Values estimated by a neural network (not first-principles results).

1. Mg6Sc5AlAg7 (space group P4/mmm, No. 123): ML-r2SCAN formation energy -0.24 eV atom⁻¹